Machine-learning estimates, not calculations

We ran ML-estimated r²SCAN+rVV10 on Sc(0001) in contact with zinc blende-type SiC(110) (remark: this method failed its lab check) and found that its work of separation is 4.1 J/m².